formula, symmetry, theory, remark, result
Np28Te28Pd12Pb, P-3m1, ML-HSE06, -, estimated VBM–CBM gap 0.00 eV
melt-quenched amorphous As61Sb5Te34 (at.%), -, ML-r2SCAN with HSE06's shift, a learned potential made the glass; this method failed a lab check, estimated optical gap E_opt from Tauc extrapolation 0.64 eV
W3Mo2O15, Pnma, ML-r2SCAN+U+rVV10, -, E_f -2.06 eV atom⁻¹
RbTiFeSiRuPb, C222, ML-r²SCAN, -, E_f -0.24 eV atom⁻¹